Machine-learning estimates for known or invented materials (not calculations):

With ML-r²SCAN, we obtain for Ce3HfIn5Pd3Ti3(0001) surface (No. 164) a γ_surf of 1.18 J m⁻².
Calculations on BiCu2Pd(111) surface (No. 225) with ML-r2SCAN+rVV10 yield a work function of 4.45 eV.
Calculations on amorphous Sb0.31Se0.43S0.26 with ML-r2SCAN+rVV10 (remark: a learned potential made the glass) yield a formation energy E_f of -0.11 eV atom⁻¹.
With ML-HSE, we obtain for C8H8Ag2N6O7Cr (Cc) a predicted VBM–CBM gap of 3.06 eV.